All values below are estimates from a machine-learned model of what the named method would give, not calculations or measurements. Some random noise has been added.

Within the ML-HSE06 approximation, the binding energy of the complex (positive means attraction) for neutral pair from neutral constituents for P on O's site next to Sb on O's site in HfSiO4 (I41/amd) takes the value about 1.1 eV.
Note on H at an interstitial site neighboring Te substituting for O in C-type scandium(III) oxide: association energy for neutral defects (positive = bound) with ML-HSE06 is -0.2 eV.
The ML-r²SCAN dopant segregation energy for the Hf5Si3/Ge (001) heterointerface hosting the gallium-on-Ge substitution (remark: an idealized interface) is -0.6 eV.
With ML-HSE06, the full dissociation energy (cost of separating the cluster into a vacancy and individual dopants, all neutral) for a complex of one vacancy and one Te and one Sn on adjoining lattice sites in diamond-cubic Ge is 2.91 eV.
For reference, the ML-r2SCAN+rVV10 work of separation (relaxed, with the impurity staying on whichever surface gives the lower energy) for the Pb (001)/molybdenum disilicide-structured WSi2 (110) interface with oxygen at an areal density of 2.1 nm^-2 (remark: this method has passed no lab check, and failed one on pairs that react) is 1.32 J/m2.
Note that the ML-r²SCAN relaxed separation energy per unit area for TiN (001) in contact with TiSi-terminated Mn5Si3-structured Ti5Si3 (0001) across an interface containing an amount of nitrogen equivalent to 0.43 ML (remark: not checked against measurements) is about 0.78 J/m2.
